Machine-learning estimates, not calculations

crystal	functional	remark	work of separation [J/m²]
CuGaS2(101)/Sr2B2O5(100) junction	ML-r²SCAN+rVV10	-	1.23
body-centered cubic W(110)/TaAs2(20-1) junction	ML-r²SCAN+rVV10	-	3.53
Y2BiO2(001)/Ge(100) junction	ML-r²SCAN+rVV10	this method failed a lab check: work of separation	2.67
Fm-3m TaN(100) on Fm-3m Rh(100)	ML-r²SCAN+rVV10	-	4.66
Ce2N2Se(01-11)/YF3(111) junction	ML-r²SCAN+rVV10	-	1.19
Rh(111)/KMgF3(100) junction	ML-r²SCAN+rVV10	this method failed a lab check: work of separation	0.69
CaUO4(01-12)/LiH(100) junction	ML-r²SCAN+rVV10	-	0.73
Fm-3m Au(100) on R-3m HgIn(01-12)	ML-r²SCAN+rVV10	-	1.97